formula, space group, system, theory, remark, result
ZnCd₂Se₃, Cmc2₁, "neutral Se vacancy (VSe), Se-rich", ML-r2SCAN, -, energy of formation 2.93 eV
Nb₅S₈, C2/m, -, ML-r²SCAN+rVV10, -, estimated electronic band gap 0.00 eV
a-S₄₇Bi₄₁P₇Sb₅, -, -, ML-r²SCAN with HSE06's shift, a learned potential made the glass; this method failed a lab check, estimated Tauc gap 1.22 eV
CuSi₂₃O₄₈, P1, -, ML-r2SCAN, -, "isotopically pure average lattice thermal conductivity at room temperature (r2SCAN, BTE) 2.71 W/(m·K)"
IrAlLaO₆, P3̄1c, -, ML-r2SCAN, -, m_e* 2.8 m0
"IrSr/amorphous HfO₂, with 2 interfacial O atoms per nm²", -, -, ML-r2SCAN, a learned potential made the glass, rigid work of separation 2.69 J m-2
Fm-3m Co2FeAl(111) on I4/mcm BaTe2(100), -, -, ML-r²SCAN+rVV10 with HSE06 band edges, this method failed a lab check, n-type Schottky barrier height 0.94 eV
AlCo₃O₆, Ia3̄, -, ML-r2SCAN, -, estimated electronic band gap 1.31 eV
Ca2Zr12P7, P-6, -, ML-r2SCAN, -, bulk resistivity at room temperature 146 uOhm cm
RhNi₂Sr, R3m, -, ML-r2SCAN, -, plasma energy ħω_p 3.09 eV
a-Si₀.₆₉Al₀.₃₁O₀.₄₇N₀.₉₂, -, -, ML-r²SCAN+rVV10, a learned potential made the glass, formation energy relative to the pure elements -1.73 eV/atom
Ba(N3)2, P21/m, S on N's site, ML-r²SCAN with HSE06 band edges, further charges may be stable, acceptor ionization energy (0/-) 2.89 eV